Estimated by a model fitted to DFT

I4/m Ti5Se4(110) on Im-3m Na(110) / ML-predicted r2SCAN+rVV10 / ideal work of separation (W_sep) 0.67 J m⁻²
cubic SrPd2(111) deposited on orthorhombic lead(II) oxide (100) / ML-predicted r2SCAN+rVV10 (remark: this method failed a lab check: work of separation) / ideal work of separation (W_sep) 0.88 J m⁻²
Ga(010) on YB2(10−11) (aluminium diboride structure) / ML-predicted r2SCAN+rVV10 (remark: this method has passed no lab check, and failed one on pairs that react) / separation work 2.42 J m⁻²
tetragonal tantalum dioxide (110) deposited on α-Ti2Se(100) / ML-predicted r2SCAN+rVV10 / ideal work of separation (W_sep) 1.91 J m⁻²